{"formula": "film of rock-salt LiF(100) on rhombohedral RbHoSe2(10-14)", "xc": "ML-r²SCAN+rVV10", "remark": "this method failed a lab check", "interface separation energy [J/m2]": 0.34}
{"formula": "film of cubic SrTiO3(100) on cubic RbI(100)", "xc": "ML-r²SCAN+rVV10", "remark": "this method failed a lab check", "interface separation energy [J/m2]": 0.42}
{"formula": "film of cubic BaF2(111) on hexagonal MoTe2(0001)", "xc": "ML-r²SCAN+rVV10", "remark": "this method failed a lab check", "interface separation energy [J/m2]": 0.27}
{"formula": "Fm-3m PbF2(110) on Pmn21 Cu2CdSiSe4(010)", "xc": "ML-r²SCAN+rVV10", "remark": "this method failed a lab check", "interface separation energy [J/m2]": 0.42}
{"formula": "P63mc BeO(10-10) on Fm-3m CsF(100)", "xc": "ML-r²SCAN+rVV10", "remark": "this method failed a lab check", "interface separation energy [J/m2]": 0.76}
{"formula": "film of hexagonal BN(0001) on orthorhombic Ba3P4(010)", "xc": "ML-r²SCAN+rVV10", "remark": "this method failed a lab check", "interface separation energy [J/m2]": 0.30}
{"formula": "film of Td-WTe2(001) on hexagonal GaN(10-10)", "xc": "ML-r²SCAN+rVV10", "remark": "this method failed a lab check", "interface separation energy [J/m2]": 0.46}
{"formula": "film of tetragonal YB4(001) on rhombohedral BaTiO3(11-20)", "xc": "ML-r²SCAN+rVV10", "remark": "this method failed a lab check", "interface separation energy [J/m2]": 2.18}
{"formula": "film of orthorhombic Nb3B4(001) on cubic ScB12(111)", "xc": "ML-r²SCAN+rVV10", "remark": "this method failed a lab check", "interface separation energy [J/m2]": 5.69}
{"formula": "F-43m AlP(110) on Fm-3m NbN(100)", "xc": "ML-r²SCAN+rVV10", "remark": "this method failed a lab check", "interface separation energy [J/m2]": 1.23}
{"formula": "film of hexagonal MnSb(10-10) on tetragonal SnO2(110)", "xc": "ML-r²SCAN+rVV10", "remark": "this method failed a lab check", "interface separation energy [J/m2]": 1.20}
{"formula": "I4/mcm TiSb2(110) on P63mc ZnO(10-10)", "xc": "ML-r²SCAN+rVV10", "remark": "this method failed a lab check", "interface separation energy [J/m2]": 1.51}
{"formula": "I-42d CuGaSe2(103) on C2/m Ni3Sn4(100)", "xc": "ML-r²SCAN+rVV10", "remark": "this method failed a lab check", "interface separation energy [J/m2]": 1.72}
{"formula": "film of MoSi2-type TaNi2(110) on tetragonal Ba4Sb2O(001)", "xc": "ML-r²SCAN+rVV10", "remark": "this method failed a lab check", "interface separation energy [J/m2]": 1.42}
{"formula": "film of orthorhombic Cd2GeAs4(100) on trigonal CaMg2As2(0001)", "xc": "ML-r²SCAN+rVV10", "remark": "this method failed a lab check", "interface separation energy [J/m2]": 0.71}
{"formula": "film of cubic TiW(111) [bcc (111)] on cubic LaPt2(111)", "xc": "ML-r²SCAN+rVV10", "remark": "this method failed a lab check", "interface separation energy [J/m2]": 4.07}
{"formula": "film of pyrite CoS2(100) on cubic KCl(100)", "xc": "ML-r²SCAN+rVV10", "remark": "this method failed a lab check", "interface separation energy [J/m2]": 0.29}
{"formula": "film of tetragonal Ti5Te4(110) on rhombohedral RbErS2(0001)", "xc": "ML-r²SCAN+rVV10", "remark": "this method failed a lab check", "interface separation energy [J/m2]": 0.23}
{"formula": "film of orthorhombic Sr2Sn(001) on rhombohedral CdCN2(11-20), lattice match 3", "xc": "ML-r²SCAN+rVV10", "remark": "this method failed a lab check", "interface separation energy [J/m2]": 1.25}
{"formula": "film of monoclinic Te2O5(100) on LiSr(11-20) (R-3m)", "xc": "ML-r²SCAN+rVV10", "remark": "this method failed a lab check", "interface separation energy [J/m2]": 4.79}
{"formula": "film of cubic LiBr(100) on trigonal Sm2O2S(0001), lattice match 2", "xc": "ML-r²SCAN+rVV10", "remark": "this method failed a lab check", "interface separation energy [J/m2]": 0.56}
{"formula": "film of cubic SrF2(110) on tetragonal Si3Ge(210) [diamond structure (310)]", "xc": "ML-r²SCAN+rVV10", "remark": "this method failed a lab check", "interface separation energy [J/m2]": 0.77}
{"formula": "film of hexagonal Ti(0001) on cubic Li2AgSb(110), lattice match 2", "xc": "ML-r²SCAN+rVV10", "remark": "this method failed a lab check", "interface separation energy [J/m2]": 2.34}
{"formula": "film of rhombohedral Ba2BiSbO6(11-20) on anti-ThCr2Si2-type La2BiO2(103)", "xc": "ML-r²SCAN+rVV10", "remark": "this method failed a lab check", "interface separation energy [J/m2]": 1.26}
{"formula": "film of tetragonal Ta2Si(101) on tetragonal CaO2(001)", "xc": "ML-r²SCAN+rVV10", "remark": "this method failed a lab check", "interface separation energy [J/m2]": 6.69}
{"formula": "film of fcc Pt(100) on cubic GaP(110)", "xc": "ML-r²SCAN+rVV10", "remark": "this method failed a lab check", "interface separation energy [J/m2]": 3.26}
{"formula": "film of orthorhombic GeS(100) on tetragonal InGaSb2(100) [zincblende (110)]", "xc": "ML-r²SCAN+rVV10", "remark": "this method failed a lab check", "interface separation energy [J/m2]": 0.27}
{"formula": "film of cubic NaBr(110) on pyroxene-type BiGaO3(100), lattice match 2", "xc": "ML-r²SCAN+rVV10", "remark": "this method failed a lab check", "interface separation energy [J/m2]": 0.65}
{"formula": "film of tetragonal Ba4Sb2O(001) on cubic Li3Sb(100)", "xc": "ML-r²SCAN+rVV10", "remark": "this method failed a lab check", "interface separation energy [J/m2]": 0.84}
{"formula": "film of β-Mo2N(001) on trigonal HfS2(0001)", "xc": "ML-r²SCAN+rVV10", "remark": "this method failed a lab check", "interface separation energy [J/m2]": 1.43}
{"formula": "Fd-3m HfW2(111) on Pna21 ZnSiN2(100)", "xc": "ML-r²SCAN+rVV10", "remark": "this method failed a lab check", "interface separation energy [J/m2]": 3.94}
{"formula": "film of tetragonal WSi2(001) on monoclinic Te2O5(001)", "xc": "ML-r²SCAN+rVV10", "remark": "this method failed a lab check", "interface separation energy [J/m2]": 2.24}